ML-DFT (r2SCAN) gives orthorhombic VAgK₂S₄(1 1 5) in Fddd, #70 (from the bulk band edges) an ionization energy of 5.19 eV.
ML-hybrid DFT (HSE06) gives the (010) surface of Zn3MoN4 in Pmn21 (from the bulk band edges) an ionization energy of 6.14 eV.